# Surrogate-model predictions for materials that may not exist

When BeTl₉In₂S₁₉ in Pmn2₁ is calculated with ML-HSE06, the estimated VBM–CBM gap is 0.0 eV.